Neural-network predictions

According to ML-HSE06, NbZn4Ga [Cm] has an estimated band gap of 0.00 eV.
At the ML-HSE06 level, K2Li2PaTe4 [Immm] shows an estimated band gap of 2.16 eV.
At the ML-HSE06 level, Cs12BaY13BiS25 [P1] shows an estimated band gap of 1.93 eV.
According to ML-HSE06, BaSrGa4O8 [Imm2] has an estimated band gap of 4.91 eV.
At the ML-HSE06 level, CdCoZrO6 [C2/c] shows an estimated band gap of 2.26 eV.
According to ML-HSE06, Sr6La3Sc3CuS14 [Fmm2] has an estimated band gap of 0.00 eV.
According to ML-HSE06, Dy2SiS [Cmcm] (remark: 4f levels left out) has an estimated band gap of 0.00 eV.
At the ML-HSE06 level, BaZn3Sn2 [C2/m] shows an estimated band gap of 0.00 eV.
According to ML-HSE06, Rb2RaNb2O7 [Pccn] has an estimated band gap of 3.39 eV.
At the ML-HSE06 level, HgTeO2F2 [P31m] shows an estimated band gap of 3.77 eV.
According to ML-HSE06, SrLaBaTeS2 [Cmcm] has an estimated band gap of 0.00 eV.
According to ML-HSE06, ZnWO3F2 [C2/m] has an estimated band gap of 5.29 eV.
At the ML-HSE06 level, AgSeS [P2/m] shows an estimated band gap of 0.00 eV.
According to ML-DD-r2SCANH with spin-orbit coupling, LiAl5Se8 [P-42m] has an estimated band gap of 3.42 eV.
According to ML-HSE06, CaAgMgBr5 [C2/c] has an estimated band gap of 4.35 eV.
At the ML-HSE06 level, Cs3Na3Li4Ge7 [C2/m] shows an estimated band gap of 0.67 eV.
At the ML-HSE06 level, Ga3AlO4F4 [I41md] shows an estimated band gap of 5.06 eV.
At the ML-G0W0 with spin-orbit coupling level, YSc3Bi8O18 [I-43m] shows an estimated band gap of 3.75 eV.
According to ML-HSE06, C2H3KN8O2 [P-1] has an estimated band gap of 4.20 eV.
According to ML-HSE06, NaIn2VF6 [I4132] has an estimated band gap of 3.03 eV.
At the ML-HSE06 level, Y2MgMoRa6 [P21/c] shows an estimated band gap of 0.00 eV.
According to ML-HSE06, SrBeSbH [C2] has an estimated band gap of 1.67 eV.
According to ML-HSE06, Ac2W3O12 [P-421m] has an estimated band gap of 5.89 eV.
At the ML-HSE06 level, BaAl2(P2O7)2 [P-1] shows an estimated band gap of 7.58 eV.